Predictions of a model fitted to DFT for possibly hypothetical materials (not first-principles results)

ML-r2SCAN+rVV10 with HSE06 band edges run on InF3(01-12)/Cu3SeS4(010) (Pmn21) interface finished: valence offset (film less substrate) = -4.67 eV